Estimates for ideal, clean interfaces

PtIn2(111)/trinickel boride (010)
functional: ML-estimated r2SCAN+rVV10
separation work: 2.8 J m⁻²

CuPd(110) on LaGaO3(100) (orthorhombic perovskite structure)
functional: ML-estimated r2SCAN+rVV10
remark: this method failed a lab check: a work of adhesion's change between two substrates
ideal work of separation (W_sep): 1.5 J m⁻²

Ag2BaSnS4(010)/thallium antimony telluride (01-12)
functional: ML-estimated r2SCAN+rVV10
separation work: 0.5 J m⁻²

yttrium platinum antimonide (100)/AgLaOS(001)
functional: ML-estimated r2SCAN+rVV10
separation work: 1.7 J m⁻²

PtSn2(110)/NaScO2(10-14)
functional: ML-estimated r2SCAN+rVV10
remark: this method failed a lab check: work of separation
separation work: 0.5 J m⁻²

calcium tungstate (001)/copper tungsten sulfide (001)
functional: ML-estimated r2SCAN+rVV10
separation work: 0.4 J m⁻²

platinum silicide (011)/yttrium fluorosulfide (0001)
functional: ML-estimated r2SCAN+rVV10
remark: this method failed a lab check: work of separation
separation work: 0.8 J m⁻²

R-3m GeSb2Te4(0001) on I41/amd ThCl4(100)
functional: ML-estimated r2SCAN+rVV10
separation work: 0.2 J m⁻²

thorium mononitride (111)/PdCu3(110)
functional: ML-estimated r2SCAN+rVV10
separation work: 3.7 J m⁻²

RbTmS2(10-14)/calcium iodide (0001)
functional: ML-estimated r2SCAN+rVV10
separation work: 0.2 J m⁻²

AuSn4(001)/manganese telluride (10-10)
functional: ML-estimated r2SCAN+rVV10
remark: this method failed a lab check: work of separation
separation work: 0.7 J m⁻²

TmIn3(100)/barium germanate (001)
functional: ML-estimated r2SCAN+rVV10
remark: this method failed a lab check: work of separation
separation work: 1 J m⁻²

1T'-MoTe2(001)/tin(101)
functional: ML-estimated r2SCAN+rVV10
separation work: 0.5 J m⁻²

KHgF3(110)/zinc metastannate (11-20)
functional: ML-estimated r2SCAN+rVV10
separation work: 1.4 J m⁻²

tetragonal molybdenum dioxide (001)/cadmium metaarsenate (10-10)
functional: ML-estimated r2SCAN+rVV10
remark: this method failed a lab check: work of separation
separation work: 3.1 J m⁻²

iron monostannide (10-10)/Cu3Au(110)
functional: ML-estimated r2SCAN+rVV10
separation work: 2.4 J m⁻²